Rough figures, taken from calculations and perturbed at random

Within approximate DFT (r2SCAN), Cr_i migration in 4H-carborundum (q = 0) (remark: At the highest saddle the closed shell isn't the lowest electronic state; If the spin changes on the way, to 2 unpaired electrons, the barrier in r2SCAN in the smaller cell could be as low as 3.01 eV; If the spin changes on the way, to 4 unpaired electrons, the barrier in r2SCAN could be as low as 2.60 eV; If the spin changes on the way, to 4 unpaired electrons, the barrier in HSE06 could be as low as 2.50 eV) is found to have a migration barrier within the (0 0 1) plane of 3.05 eV.
Li migration by the interstitial mechanism in SiGe (F-43m) (ordered zinc-blende, charge +1) was studied in approximate hybrid DFT (HSE06), where its migration energy (Em) for three-dimensional transport equals 0.53 eV.
Within approximate hybrid DFT (HSE06), Ru migration by the interstitial mechanism in ZnS (F-43m) (zinc-blende, charge 0, unpaired electrons: 2) is found to have a migration energy (Em) for three-dimensional transport of 0.41 eV.